Estimated by a model fitted to DFT

When Fd-3m SrPd2(100) on R-3 BiI3(01-12) is calculated with estimated r2SCAN+rVV10 (remark: this method failed a lab check: work of separation), the work of separation is 1.74 J/m².
We ran estimated r2SCAN+rVV10 on cubic CuI (100)/BaZnO2 (10-12) and found that its work of separation is 0.83 J/m².